Machine-learning estimates for real and hypothetical materials (not first-principles results)

[ML-DFT (r2SCAN)] Ca10(N2)(PN4)6 in P-3, #147, neutral N-site vacancy, N-rich regime: formation energy = 1.12 eV